Machine-learning estimates for materials that may not exist (not calculations):

With ML-r²SCAN, we obtain for Sn at infinite dilution in omega-Hf a heat of solution from its element of -0.74 eV.